Properties predicted by machine learning (not calculations):

Crystal, Space group, Method, Remark, Result
"PbSnO₃/Ca₀.₅Sr₀.₅TiO₃ heterostructure, pseudomorphic on LaAl₀.₂₅Sc₀.₇₅O₃(001)", -, an ML model of a dielectric-dependent hybrid + spin-orbit coupling, this method failed a lab check, CBO (Sr₀.₅Ca₀.₅TiO₃ relative to PbSnO₃) 0.01 eV
Ca₃Ta₆Ir₄O₂₄, C2, "ML-r2SCAN+rVV10, averaged at 300 K", -, avg. m_h* 5.2 m₀